Machine-learning estimates for possibly hypothetical materials:

| Compound | Space group | Theory | Remark | Result |
|---|---|---|---|---|
| PtSe2(0001) [P-3m1]/Al5C3N(0001) [P63/mmc] | - | ML-r2SCAN+rVV10 | this method failed a lab check | ideal work of separation (W_sep) 0.52 J m-2 |
| PbGe3O7 | P21/m | ML-DFT-HSE06 | without LO-TO splitting | highest phonon wavenumber at q = 0 (without LO–TO splitting) 909 cm-1 |
| Sn3Te4(103) | C2/m, #12 | ML-r2SCAN+rVV10 | - | E_surf 0.33 J m-2 |
| Ba2In6Si3O19 | Pnma, #62 | ML-DFT-r2SCAN | - | mh* 11.0 m0 |
| Fm-3m TiC(100) on Pm-3m RbAu(110) | - | ML-r2SCAN+rVV10 | this method failed a lab check | ideal work of separation (W_sep) 0.74 J m-2 |
| ScCo3(111) | Pm-3m, #221 | ML-DFT-r2SCAN | - | workfunction 3.85 eV |
| Sc3Na(100) | Pm-3m, #221 | an ML model of the study of adsorption in HSE06+D4 (starting from r2SCAN+rVV10's structures) | - | E_ads(O) from HSE06+D4 -3.74 eV |
| amorphous Y70Si25Ta5 oxide | - | ML-r2SCAN+rVV10 | a learned potential made the glass | ΔEf -3.62 eV/atom |